Predictions of a model fitted to DFT for real and hypothetical materials (not calculations).

Compound	Symmetry	System	Method	Result
Y3Zn4In7	#12	-	ML-DFT-r2SCAN	largest principal plasma frequency 4.3 eV
InGaBSb3	#62	-	ML-r2SCAN and r2SCAN+rVV10	below-gap reflectance 0.36
CsBi7Se11	#21	-	ML-r2SCAN+rVV10 shifted to the HSE06 gap	n(589 nm) 4.9
La2Co5Sb2	P4/mmm	-	ML-DFT-r2SCAN	absorption cross section per unit volume of a small sphere in water from 700 to 1350 nm 5.1 μm²/μm³
La2RuIr3As4	P-4m2	-	ML-DFT-r2SCAN	elastic constant C13 121 GPa
Cs4Pr2As2Se3S2	#19	for T = 300 K	ML-r2SCAN+rVV10	κ_L 0.5 W/(m·K)
Sn3CO8	#71	neutral missing C atom (VC), at the C-rich extreme	ML-DFT-r2SCAN	net magnetic moment change Δμ 0.0 μB
YLiS2	#156	-	ML-DFT-r2SCAN	effective e_33 along the optimum direction 0.4 C m⁻²
ScMn2	#227	-	ML-DFT-r2SCAN	Q_LSP (−ε′/ε″) at 633 nm 0.2
Ca3Si4	#71	-	ML-DFT-r2SCAN	mean ε2 over 800–2500 nm (interband only, no Drude term) 17
HfNb2Cr2B6	#65	-	ML-DFT-r2SCAN	elastic constant C12 112 GPa
GaAs0.4375Sb0.5625/In0.6875Al0.3125P on InP(001)	-	-	ML-HSE06 + SOC	predicted E_g(GaAs0.4375Sb0.5625) 0.7 eV